Learned estimates of DFT results for materials that may not exist

According to ML-r²SCAN, the (1 0 3) face of As3 Ca1 K1 Na1 Ta1 in Pnma, orthorhombic has an adsorption energy E$_{ads}$ of O at the r2SCAN level of -0.69 eV.